# Neural-network predictions for known or invented materials

ML-r²SCAN+rVV10 run on a-Ge24S16Se21Te39 (remark: a learned potential made the glass) finished: density = 4.57 g/cm³
ML-DFT-r2SCAN run on Co32Fe30Ta29Ti9 metallic glass (remark: a learned potential made the glass) finished: density = 11.32 g/cm³
ML-r²SCAN+rVV10 run on a-Al0.86Sr0.11Zr0.03O1.46 (remark: a learned potential made the glass) finished: density = 3.36 g/cm³
ML-DFT-r2SCAN run on Fe64Ni27Ta9 metallic glass (remark: a learned potential made the glass) finished: density = 9.27 g/cm³
ML-r²SCAN+rVV10 run on a-La0.55Nb0.45O1.95 (remark: a learned potential made the glass) finished: density = 5.61 g/cm³
ML-r²SCAN+rVV10 run on amorphous Si76Cu18B6 oxide (remark: a learned potential made the glass) finished: density = 2.52 g/cm³
ML-r²SCAN+rVV10 run on amorphous Hf86Sr14 oxide (remark: a learned potential made the glass) finished: density = 8.72 g/cm³
ML-r²SCAN+rVV10 run on a-Al0.85Ta0.15O1.65 (remark: a learned potential made the glass) finished: density = 4.31 g/cm³